ZnGa$_2$O$_4$(001)/Ga(010) interface; ML-r2SCAN+rVV10 (remark: this method failed a lab check); work of separation: 1.11 J/m²
Ac$_2$ReNi$_2$ClO$_{12}$ (P2$_1$2$_1$2); ML-PBEsol+U (remark: without LO-TO splitting); top optical phonon: 982 cm⁻¹
AlGaBi$_2$O$_6$ (I4$_1$md); ML-r2SCAN, quasi-harmonic to first order; mean linear thermal expansion at 300 K by r2SCAN: 8.3 10⁻⁶/K
Ba$_4$Ga$_3$Ag$_2$As$_2$PSe$_5$ (C2/m), at 300 K; ML-r2SCAN+rVV10; isotopically pure lattice thermal conductivity: 0.90 W/(m K)
HfSe$_3$(101) (P2$_1$/m)/Si(111) (Fd$\bar{3}$m) junction; ML-r2SCAN+rVV10 (remark: this method failed a lab check); work of separation: 1.47 J/m²
amorphous Al65Zr28Ti7 oxide; ML-r2SCAN+rVV10 (remark: a learned potential made the glass); density: 4.00 g/cm³
Pd$_5$(NO$_3$)$_2$(OH)$_8$·2H$_2$O (C2/m), (010) facet; ML-r2SCAN+rVV10; surface energy: 0.69 J/m²
ZrW$_2$ contact on AlN(0001); ML-r2SCAN with HSE06 band edges (remark: this method failed a lab check); electron barrier: 3.10 eV